Surrogate-model predictions

Crystal & Space group & Case & Functional & Result \\
\hline
SiO2 & P3221 & C migration by the interstitial mechanism, α-quartz, charge +2 & estimated HSE06 & rate-limiting migration barrier 1.64 eV \\
InGaAs2 & P-4m2 & Mn migration by the interstitial mechanism, ordered zinc-blende, charge 0 & surrogate r2SCAN & kinetic barrier to long-range diffusion 0.34 eV \\